Estimated by a model fitted to DFT

1. R-3m RbSmO2(10-14) on P2/c GdTaO4(010): ML-predicted r²SCAN+rVV10 work of separation 0.98 J/m²
2. fluorite-type calcium fluoride (111) with a rhodium (111) overlayer: ML-predicted r²SCAN+rVV10 (remark: this method failed a lab check: a work of adhesion's change between two substrates) work of separation 0.56 J/m²
3. gallium phosphide (110) [F-43m]/indium arsenide (110) [F-43m] junction: ML-predicted r²SCAN+rVV10 work of separation 0.79 J/m²
4. thulium (10-10) [P6_3/mmc]/germanium monosulfide (100) [Pnma] junction: ML-predicted r²SCAN+rVV10 (remark: this method failed a lab check: work of separation) work of separation 2.81 J/m²
5. dysprosium (10-10) [P6_3/mmc]/tungsten monoboride (001) [I4_1/amd] junction: ML-predicted r²SCAN+rVV10 work of separation 3.72 J/m²
6. rock salt-type sodium fluoride (001) with a titanium (0001) overlayer: ML-predicted r²SCAN+rVV10 (remark: this method failed a lab check: a work of adhesion's change between two substrates) work of separation 0.62 J/m²
7. niobium arsenide (101) [I4_1md]/indium antimonide (110) [F-43m] junction: ML-predicted r²SCAN+rVV10 (remark: this method failed a lab check: work of separation) work of separation 1.43 J/m²
8. RbLuO2 (10-14) [R-3m]/silica (01-11) [P3_221] junction: ML-predicted r²SCAN+rVV10 work of separation 0.93 J/m²
9. Pb(001) on YF3(010) (β-YF3 structure): ML-predicted r²SCAN+rVV10 (remark: this method failed a lab check: a work of adhesion's change between two substrates) work of separation 0.27 J/m²
10. dimolybdenum boride (101) [I4/mcm]/calcium hydride chloride (001) [P4/nmm] junction: ML-predicted r²SCAN+rVV10 (remark: this method failed a lab check: work of separation) work of separation 0.77 J/m²
11. P63/mmc Sr(10-11) on P6/mmm TiB2(0001): ML-predicted r²SCAN+rVV10 work of separation 2.77 J/m²
12. Fm-3m KI(100) on P-3m1 Ge2As2Te5(0001): ML-predicted r²SCAN+rVV10 work of separation 0.24 J/m²
13. F-43m GaAs(110) on C2/m Gd3BiO3(100): ML-predicted r²SCAN+rVV10 work of separation 1.16 J/m²
14. dinickel boride (101) [I4/mcm]/titanium aluminide (101) [P4/mmm] junction: ML-predicted r²SCAN+rVV10 work of separation 4.51 J/m²
15. Y3Ge5 (010) [Fdd2]/ZrPtGe (100) [Pnma] junction: ML-predicted r²SCAN+rVV10 work of separation 2.57 J/m²
16. YbIn (110) [Pm-3m]/CuScS2 (11-20) [P3m1] junction: ML-predicted r²SCAN+rVV10 (remark: this method failed a lab check: work of separation) work of separation 1.49 J/m²
17. titanium nitride (100) [Fm-3m]/Nb3B4 (001) [Immm] junction: ML-predicted r²SCAN+rVV10 work of separation 2.45 J/m²
18. TbMg (110) [Pm-3m]/zirconium silicon selenide (001) [P4/nmm] junction: ML-predicted r²SCAN+rVV10 work of separation 1.63 J/m²
19. P42/mnm IrO2(110) on R3m RbIO3(11-20): ML-predicted r²SCAN+rVV10 (remark: this method failed a lab check: work of separation) work of separation 1.86 J/m²
20. Pm-3m FeNi3(100) on Fm-3m Au(111): ML-predicted r²SCAN+rVV10 work of separation 3.54 J/m²
21. Fd-3m ZrMo2(100) on R-3c LaAlO3(01-12): ML-predicted r²SCAN+rVV10 (remark: this method failed a lab check: work of separation) work of separation 2.71 J/m²
22. Pd(111) on LaGaO3(100) (orthorhombic perovskite structure): ML-predicted r²SCAN+rVV10 (remark: this method failed a lab check: a work of adhesion's change between two substrates) work of separation 1.42 J/m²
23. PtSn (10-11) [P6_3/mmc]/NdGa2 (10-12) [P6/mmm] junction: ML-predicted r²SCAN+rVV10 work of separation 2.84 J/m²
24. NaHoS2 (10-14) [R-3m]/yttrium scandate (001) [Pnma] junction: ML-predicted r²SCAN+rVV10 work of separation 1.06 J/m²
25. platinum (110) [Fm-3m]/Ti5Si4 (101) [P4_12_12] junction: ML-predicted r²SCAN+rVV10 work of separation 5.55 J/m²
26. germanium telluride (11-20) [R3m]/cadmium cyanamide (01-12) [R-3m] junction: ML-predicted r²SCAN+rVV10 work of separation 0.45 J/m²
27. TiAl-terminated antiperovskite-type Ti3AlC (001) with a zinc (0001) overlayer: ML-predicted r²SCAN+rVV10 (remark: this method has passed no lab check, and failed one on pairs that react) work of separation 2.12 J/m²
28. Zr3Te (110) [I-4]/ruthenium disulfide (100) [Pa-3] junction: ML-predicted r²SCAN+rVV10 (remark: this method failed a lab check: work of separation) work of separation 3.85 J/m²
29. gold (111) [Fm-3m]/indium (101) [I4/mmm] junction: ML-predicted r²SCAN+rVV10 work of separation 1.73 J/m²
30. tantalum hemicarbide (10-10) [P-3m1]/zirconia (111) [Fm-3m] junction: ML-predicted r²SCAN+rVV10 (remark: this method failed a lab check: work of separation) work of separation 2.37 J/m²
31. Nb-terminated aluminium diboride-type niobium diboride (0001) with a ruthenium aluminide (110) overlayer: ML-predicted r²SCAN+rVV10 (remark: this method has passed no lab check, and failed one on pairs that react) work of separation 5.2 J/m²
32. Ti3Se4 (10-10) [P6_3/m]/NbAu2 (10-11) [P6/mmm] junction: ML-predicted r²SCAN+rVV10 work of separation 1.86 J/m²